Surrogate-model predictions

ML-predicted r²SCAN+rVV10 gives cubic SrZrO3 (100) grown on cubic CrN (100) a work per unit area to separate the interface into two free surfaces of 2.53 J/m².
ML-predicted r²SCAN+rVV10 predicts that hexagonal ThNi2 (0001) grown on cubic Pt (111) has a work per unit area to separate the interface into two free surfaces of 4.68 J/m².
ML-predicted r²SCAN+rVV10 predicts that hexagonal Sm (0001) grown on hexagonal WC (11-20) has a work per unit area to separate the interface into two free surfaces of 3.66 J/m².
ML-predicted r²SCAN+rVV10 gives I4/mcm Hf2Si(101) on I4/mmm Ba2HfS4(110) (remark: this method failed a lab check: work of separation) a work per unit area to separate the interface into two free surfaces of 1.62 J/m².